Sr2PdHfO6(1 1 0) surface (#225), from the bulk band edges by ML-HSE06 => ionization energy 7.41 eV
monolayer MoSe2 on TiSe2 by ML-r2SCAN+rVV10 => unrelaxed work of separation 0.28 J/m²
SrAl2Ga2S6 (#10) by ML-r2SCAN+rVV10 => predicted band gap 2.65 eV
CaAlCrO4 (#62), at 300 K by ML-r2SCAN => isotopically pure lattice thermal conductivity 14.5 W/(m K)
YNaO2 (#166) by ML-DD-r2SCANH with spin-orbit coupling => predicted band gap 7.51 eV
Mn2CoAl (Imm2), neutral Mn vacancy, Mn-rich by ML-r2SCAN => defect formation energy 1.50 eV
Cs2UO2Br4 (#14), O vacancy (VO) by ML-r2SCAN with HSE06 band edges (remark: further charges may be stable) => transition level above valence band (+1/0) 2.05 eV
NaTlTiCl6 (P312) by ML-r2SCAN+rVV10 => shear modulus 7.5 GPa
Fr2K4Zn2O5(1 0 0) surface (#136) by ML-r2SCAN => ionization energy 2.16 eV
Fm-3m Ar(111) covered by Fm-3m NdSb(100) by ML-r2SCAN+rVV10 (remark: this method failed a lab check) => work of separation 0.16 J/m²
CuAlTeS (#9) by ML-HSEsol (remark: without LO-TO splitting) => top optical phonon 423 cm-1
Ca (P63/mmc), dilute Mg solute by ML-r2SCAN => heat of solution from its element 0.13 eV
K2LuSbPb8Se12 (#150) by ML-HSE06 => predicted band gap 1.30 eV
Ge/Si0.96875Sn0.03125 interface grown on Si0.75Ge0.25(001) by ML-HSE06 + spin-orbit coupling (remark: this method failed a lab check) => electron barrier from the first layer into the second -0.49 eV
MgAu2SiTe4 (#15) by ML-r2SCANh => energy of formation -0.30 eV/atom
Ca3Y2ZnCu16 (Pmn21) by ML-r2SCAN => plasma frequency 4.04 eV
PbHfO3/BaHf0.75Sn0.25O3 interface grown on PbZrO3(001) by an ML model of a dielectric-dependent hybrid + spin-orbit coupling (remark: this method failed a lab check) => hole barrier from the first layer into the second 1.16 eV
YPdRuO5(1 0 -2) surface (#10) by ML-r2SCAN+rVV10 => ionization energy 5.38 eV
Fm-3m Al(111)/P3221 SiO2(10-10) contact by ML-r2SCAN+rVV10 with HSE06 band edges (remark: this method failed a lab check) => electron barrier 3.09 eV
TlAgNpS3(0 1 0) surface (#63) by ML-r2SCAN => ionization energy 4.41 eV
BaCo4Pt2(4 0 -1) surface (#12) by ML-r2SCAN => work function 3.21 eV
a-Zr0.73Sc0.27O1.865 by ML-r2SCAN+rVV10 (remark: a learned potential made the glass) => density 5.13 g/cm³
NaSbP2Se6 (#4) by ML-HSE06 => electronic permittivity 7.01
amorphous Se77Ge15Al8 oxide by ML-r2SCAN (remark: a learned potential made the glass) => static dielectric constant 8.4